Machine-learning estimates, not calculations

Crystal & Symmetry & Case & Functional & Migration barrier [eV] \\
\hline
rock-salt titanium monocarbide & Fm-3m & $\mathrm{V_{C}}$-mediated $\mathrm{H_{C}}$ diffusion & surrogate r²SCAN & 2.66 \\
AlAs & F-43m & Zn migration by the interstitial mechanism, zinc-blende, charge +2 & estimated HSE06 & 0.57 \\
rock-salt magnesia & Fm-3m & $\mathrm{V_{Mg}}$-mediated $\mathrm{La_{Mg}}$ diffusion, q=-1 & surrogate HSE06 & 3.08 \\
tetragonal stannous oxide & P4/nmm & interstitial Mo ($\mathrm{Mo_{i}}$) diffusion, q=+1 & ML-estimated r²SCAN & 0.95 \\